# Machine-learning estimates

Calculations on SiPd₆Cu₂ (space group C2/m) with ML-r²SCAN yield an rms Fermi velocity ⟨v_F²⟩^(1/2) of 5.41 ×10⁵ m/s.
With ML-r²SCAN, we obtain for Au₂Zn₄Sn (space group P4₂/mnm) an rms Fermi velocity ⟨v_F²⟩^(1/2) of 8.9 ×10⁵ m/s.
With ML-r2SCAN+rVV10, we obtain for Ba₇Bi₂AsO₂ (space group I4/mmm) an rms Fermi velocity ⟨v_F²⟩^(1/2) of 3.37 ×10⁵ m/s.
With ML-r²SCAN, we obtain for MgInAlSn (space group Pmmm) an rms Fermi velocity ⟨v_F²⟩^(1/2) of 13.5 ×10⁵ m/s.